Machine-learning estimates, not calculations

According to estimated HSE06, the Li_Ga substitutional defect paired with a vacancy on the Ga sublattice at nearest-neighbour distance in beta-Ga2O3 has an energy gain upon Li_Ga(+1) + v_Ga(+1) → Li_Ga–v_Ga(+2) of 1.03 eV. According to surrogate HSE06, Ba substituting for B next to Ca on the B site in zinc-blende BAs has a binding energy in the neutral charge state of 1.09 eV. At the ML-predicted HSE06 level, the S_O-H_i pair in rutile SnO2 (remark: shallow levels aren't counted) shows a +5/+3 level relative to the VBM of 0.56 eV. According to ML-estimated HSE06, a Ba_Zn substitution paired with Ta replacing a Zn atom in wurtzite ZnO has a binding energy (positive if they attract) (Ba_Zn(0) + Ta_Zn(+3) → Ba_Zn–Ta_Zn(+3)) of 0.11 eV. According to estimated HSE06, the nearest-neighbour configuration of a vacancy left by a missing O atom and W occupying one Al site in alpha-Al2O3 [R-3c] has an energy released by the reaction W_Al(0) + v_O(0) → W_Al–v_O(0) of 1.69 eV. At the ML-estimated HSE06 level, nitrogen migration by the interstitial mechanism in GeO2 [P3121] (α-quartz, charge 0) shows a diffusion barrier of 1.46 eV. At the ML-r2SCAN level, Fe hopping via vacancies in ZnTe [F-43m] (zinc-blende, on Zn's site, paired with a vacancy of Zn, charge -1) shows a migration energy of 1.23 eV. According to ML-predicted HSE06, the F_Si-N_i pair in 4H-SiC [P63mc] has a binding energy (positive if they attract) (F_Si(+1) + N_i(+1) → F_Si–N_i(+2)) of 2.94 eV. According to surrogate HSE06, the Ge_B-Be_i pair in h-BN [P63/mmc] has a binding energy in the neutral charge state of 2.14 eV. At the surrogate HSE06 level, a Na atom occupying a Si site next to a Cu atom at an interstitial site in quartz (SiO2) [P3221] shows a stabilization energy of the pair in Na_Si(+1) + Cu_i(+1) → Na_Si–Cu_i(+2) of 1.95 eV. At the ML-predicted HSE06 level, a complex of Fe on the Si site and substitutional S on the Si sublattice in zinc-blende SiGe [F-43m] (an ordered alloy) shows an energy released by the reaction Fe_Si(0) + S_Si(0) → Fe_Si–S_Si(0) of 0.31 eV. According to surrogate HSE06, the Ag_Ga-As_Ga complex in zinc-blende GaAs (remark: shallow levels aren't counted) has a E(0/-1) − E_VBM of 0.97 eV.